# Approximate values from a learned model for real and hypothetical materials (not first-principles results)

ML-r2SCAN+rVV10 run on monolayer WS2 on Y(10-10) finished: unrelaxed W_sep = 1.78 J/m2
ML-r2SCAN+rVV10 run on PtTe contact to single-layer h-BN finished: unrelaxed W_sep = 0.26 J/m2
ML-r2SCAN+rVV10 run on HfTe2 contact to single-layer α-In2Se3 (octahedral In down) finished: unrelaxed W_sep = 0.29 J/m2
ML-r2SCAN+rVV10 run on Cd(10-10) contact to single-layer HfS2 finished: unrelaxed W_sep = 0.45 J/m2
ML-r2SCAN+rVV10 run on Pd(111) contact to single-layer WSSe (S side down) finished: unrelaxed W_sep = 1.32 J/m2
ML-r2SCAN+rVV10 run on Ag(110) contact to single-layer BiOI finished: unrelaxed W_sep = 0.52 J/m2
ML-r2SCAN+rVV10 run on Pt3Sn(111) contact to single-layer GaSe finished: unrelaxed W_sep = 0.61 J/m2
ML-r2SCAN+rVV10 run on Cu(111) contact to single-layer WSi2N4 finished: unrelaxed W_sep = 0.45 J/m2
ML-r2SCAN+rVV10 run on Co(0001) contact to single-layer Bi2Se3 finished: unrelaxed W_sep = 1.94 J/m2
ML-r2SCAN+rVV10 run on VS2 contact to single-layer GaSe finished: unrelaxed W_sep = 0.27 J/m2
ML-r2SCAN+rVV10 run on Ir(111) contact to single-layer WSSe (Se side down) finished: unrelaxed W_sep = 0.98 J/m2
ML-r2SCAN+rVV10 run on Pd(100) contact to single-layer WSSe (S side down) finished: unrelaxed W_sep = 1.50 J/m2
ML-r2SCAN+rVV10 run on Os(10-10) contact to single-layer GaS finished: unrelaxed W_sep = 1.32 J/m2
ML-r2SCAN+rVV10 run on AuAl2(111) contact to single-layer PtSe2 finished: unrelaxed W_sep = 0.91 J/m2
ML-r2SCAN+rVV10 run on NiSi2(111) contact to single-layer WSi2N4 finished: unrelaxed W_sep = 0.32 J/m2
ML-r2SCAN+rVV10 run on monolayer HfS2 on Sb(0001) finished: unrelaxed W_sep = 0.25 J/m2
ML-r2SCAN+rVV10 run on VTe2 contact to single-layer HfSe2 finished: unrelaxed W_sep = 0.27 J/m2
ML-r2SCAN+rVV10 run on monolayer WS2 on NiTe2 finished: unrelaxed W_sep = 0.29 J/m2
ML-r2SCAN+rVV10 run on Sb(01-12) contact to single-layer phosphorene finished: unrelaxed W_sep = 0.40 J/m2
ML-r2SCAN+rVV10 run on Au(111) contact to single-layer PbI2 finished: unrelaxed W_sep = 0.40 J/m2
ML-r2SCAN+rVV10 run on As(0001) contact to single-layer GaTe finished: unrelaxed W_sep = 0.21 J/m2
ML-r2SCAN+rVV10 run on Y(0001) contact to single-layer WSSe (S side down) finished: unrelaxed W_sep = 2.24 J/m2
ML-r2SCAN+rVV10 run on Ir(110) contact to single-layer InSe finished: unrelaxed W_sep = 2.06 J/m2
ML-r2SCAN+rVV10 run on Rh(110) contact to single-layer SnS2 finished: unrelaxed W_sep = 5.01 J/m2